Approximate values from a learned model for materials that may not exist:

We ran ML-r2SCAN+rVV10 on AlInSe glass (atomic ratio Al:In:Se = 50:3:47) (remark: a learned potential made the glass) and found that its density is 3.7 g cm⁻³.
When a P63/mmc AuSn (10-11)/Pnna tin tungstate (010) junction is calculated with ML-r2SCAN+rVV10 (remark: this method failed a lab check), the interface separation energy is 0.6 J/m^2.
We ran ML-HSE06 on the magnesium vanadium fluoride Mg2VF6 [C2/m] and found that its estimated energy gap is 4.0 eV.
When P-4m2 InGaAs2 (112) [zincblende (110)] on Pna21 magnesium silicon nitride (100) is calculated with ML-r2SCAN+rVV10 with HSE06 band edges, the E_v(film) - E_v(substrate) is 1.9 eV.
We ran ML-r2SCAN+rVV10 on Na(110) on MgF2(110) (rutile structure) (remark: this method failed a lab check) and found that its work of interfacial separation per unit area is 0.5 J/m^2.
We ran ML-r2SCAN+rVV10 on a Pm-3m BaMoO3 (100)/Pbca zinc monoantimonide (001) junction (remark: this method failed a lab check) and found that its interface separation energy is 0.8 J/m^2.
We ran ML-r²SCAN on paired K-on-Ti and Ti-on-K antisites in Ti2KSe3 [P-6m2, no. 187] (charge: 0) and found that its formation energy of a close antisite pair is 3.2 eV.
We ran ML-r²SCAN on a neutral Gd-site vacancy (VGd) in gadolinium palladium germanide GdPd2Ge2 [I4/mmm] (Gd-rich conditions) and found that its E_f is 4.1 eV.
We ran ML-r2SCAN with HSE06's shift on BiGeAsSb glass (atomic ratio Bi:Ge:As:Sb = 35:8:46:11) (remark: a learned potential made the glass; this method failed a lab check) and found that its estimated Tauc optical gap is 0.6 eV.
When AlCdInGeN4 [R-3] is calculated with ML-r²SCAN, the ε_s is 11.
We ran ML-r2SCAN+rVV10 on the copper gold titanium selenide CuAu2TiSe4 [Pm] and found that its bulk modulus B is 52 GPa.
We ran ML-r²SCAN on Al–Si–B–O glass (19.6 at.% Al, 11.3 at.% Si, 6.8 at.% B and 62.3 at.% O) (remark: a learned potential made the glass) and found that its ε(0) is 5.8.